ML-r2SCAN+rVV10 with HSE06 band edges predicts that a WC(10-10) contact to MoSe2(0001) (remark: this method failed a lab check) has an electron Schottky barrier of 1.1 eV. ML-r2SCAN+rVV10 with HSE06 band edges predicts that P-3m1 Ta2C(0001) on P-4m2 AlInP2(100) [zincblende (110)] (remark: this method failed a lab check) has an electron Schottky barrier of 0.7 eV. ML-r2SCAN+rVV10 with HSE06 band edges predicts that a ZrB2(0001) contact to RbSmO2(10-14), lattice match 2 (remark: this method failed a lab check; 4f levels left out) has an electron Schottky barrier of 1.5 eV. ML-r2SCAN+rVV10 with HSE06 band edges predicts that an Ag(110) contact to BaMoO4(001) (remark: this method failed a lab check) has an electron Schottky barrier of 1.0 eV.